Surrogate-model predictions

baddeleyite-type HfO<sub>2</sub>, complex formed by a Cu interstitial and a Cu interstitial | ML-predicted HSE06 | binding energy (positive if they attract) (between neutral defects): 1.31 eV
4H-SiC (P6<sub>3</sub>mc, no. 186), complex formed by a Fe interstitial and N at the Si position | surrogate HSE06 (remark: shallow levels aren't counted) | transition level above valence band (+2/+1): 0.74 eV
alpha-quartz SiO2 (P3221), Al on Si's site next to N on O's site | ML-HSE06 | binding energy (positive if they attract) (between neutral defects): 1.55 eV
Al2O3 (C2/m), Co migration by the interstitial mechanism, θ-phase, charge +1 | ML-estimated r2SCAN | migration barrier: 0.26 eV
monoclinic Ga<sub>2</sub>O<sub>3</sub>, complex formed by Zr at the Ga position and Mn at the Ga position | ML-estimated HSE06 | binding energy (positive if they attract) (Mn_Ga(-1) + Zr_Ga(+1) → Mn_Ga–Zr_Ga(0)): 0.51 eV
wurtzite GaN (P63mc), K on Ga's site next to Mn on Ga's site | ML-estimated HSE06 (remark: shallow levels aren't counted) | transition level above valence band (+1/0): 0.68 eV